Machine-learning estimates, not calculations

Formula & Theory & Remark & Work of separation [J/m²] \\
\hline
copper(111) bonded to TiAl-terminated antiperovskite-structured Ti3AlC(001) & ML-r2SCAN+rVV10 & this method has passed no lab check, and failed one on pairs that react & 3.07 \\
tetragonal dimolybdenum boride (211) on D03 triiron aluminide (100) & ML-r2SCAN+rVV10 & - & 4.71 \\
bcc lithium(111) on trigonal calcium iodide (0001) & ML-r2SCAN+rVV10 & this method failed a lab check: work of separation & 0.24 \\
rhombohedral yttrium oxyfluoride (01-12) on orthorhombic germanium selenide (100) & ML-r2SCAN+rVV10 & - & 0.51 \\